rhombohedral Pb4SnSe5 [R-3m] by ML-r2SCAN+rVV10 => electron effective mass 0.164 m_0